According to ML-r2SCAN+rVV10 shifted to the HSE06 gap, C14H6P2O4 in P-1 has a birefringence Δn at long wavelengths of 0.3. At the ML-r2SCAN+rVV10 shifted to the HSE06 gap level, K4NaCa3CrCl13 in R-3m shows a birefringence Δn at long wavelengths of 0.011. At the ML-r2SCAN+U+rVV10 shifted to the HSE06 gap level, Ni$_2$ZnF$_6$ in #136 shows a birefringence Δn at long wavelengths of 0.025. At the ML-r2SCAN+rVV10 shifted to the HSE06 gap level, K$_4$As$_2$AuSF$_{20}$ in #4 shows a birefringence Δn at long wavelengths of 0.08. According to ML-r2SCAN+U shifted to the HSE06 gap, Mo$_2$Lu$_2$Sr$_3$O$_{12}$ in #1 has a birefringence Δn at long wavelengths of 0.016. At the ML-r2SCAN shifted to the HSE06 gap level, Hg$_3$CsN$_2$Cl$_4$ in #15 shows a birefringence Δn at long wavelengths of 0.14. At the ML-r2SCAN shifted to the HSE06 gap level, TlNpSe$_5$C in #194 shows a birefringence Δn at long wavelengths of 0.27. According to ML-r2SCAN shifted to the HSE06 gap with spin–orbit coupling, Rb5PuO6 in C2/m has a birefringence Δn at long wavelengths of 0.012. According to ML-r2SCAN+rVV10 shifted to the HSE06 gap, Ba$_2$SbO$_2$SI in #11 has a birefringence Δn at long wavelengths of 0.11. At the ML-r2SCAN+rVV10 shifted to the HSE06 gap level, CsAgOsCl6 in C2 shows a birefringence Δn at long wavelengths of 0.17. According to ML-r2SCAN+rVV10 shifted to the HSE06 gap, PbBi6S10 in R-3m has a birefringence Δn at long wavelengths of 0.20. According to ML-r2SCAN+rVV10 shifted to the HSE06 gap, C$_4$H$_{14}$CdF$_4$N$_2$ in #14 has a birefringence Δn at long wavelengths of 0.010. At the ML-r2SCAN+U shifted to the HSE06 gap level, TeV$_4$O$_{12}$ in #5 shows a birefringence Δn at long wavelengths of 0.14. At the ML-r2SCAN+rVV10 shifted to the HSE06 gap level, C$_{12}$H$_{10}$GaS$_2$O$_6$ in #15 shows a birefringence Δn at long wavelengths of 0.4. According to ML-r2SCAN+rVV10 shifted to the HSE06 gap, PdK$_2$Br$_4$F$_2$ in #12 has a birefringence Δn at long wavelengths of 0.5. At the ML-r2SCAN shifted to the HSE06 gap level, InScSrS$_4$ in #11 shows a birefringence Δn at long wavelengths of 0.10.